Rough figures, taken from calculations and perturbed at random

approximate HSE run on HZO in Pc, No. 7, nearest-neighbor La_Hf–N_O pair, chemically ordered alloy finished: transition level below conduction band (0/-2) = 3.25 eV
approximate HSE run on zinc-blende SiGe, nearest-neighbor B_Ge–Vac_Ge pair, chemically ordered alloy (remark: B_Ge–v_Ge(-2) can rearrange into a lower defect; B_Ge–v_Ge(-3) can rearrange into a lower defect; at or just beyond a band edge in HSE06) finished: transition level below conduction band (-2/-3) = 0.58 eV
approximate HSE run on wurtzite gallium(III) nitride, Be_Ga finished: transition level below conduction band (0/-1) = 2.69 eV
approximate HSE run on wurtzite aluminum nitride, nearest-neighbor Li_Al–H_i pair finished: transition level below conduction band (0/-1) = 3.89 eV